Estimates, from a fitted model

The ML-estimated bandgap of Cs3Sb1.75Bi0.25Cl9 (space group P321) is roughly 2.8 eV.

Ta0.86W0.14 (space group Im-3m) — ML-estimated elastic stiffness constant C12: 242 gigapascals

We take the ML-estimated incompressibility of Cd0.99Zn0.01 to be 40.1 GPa.

Under ambient conditions, BaNaN (Fm-3m) has an ML-estimated band gap of 0.92 eV.

For comparison, Ce0.94Eu0.06Cu2.2Si2 has an ML-estimated Vickers hardness of 5.9 GPa.

% CuBCl4: ML-estimated band gap = 4.90 eV

Panel (b): I4/mmm CsNa2GaN2, room-temperature ML-estimated lattice constant 4.978 Å.

"Ag6PBrO5","ML-estimated band-gap energy","1.93 eV"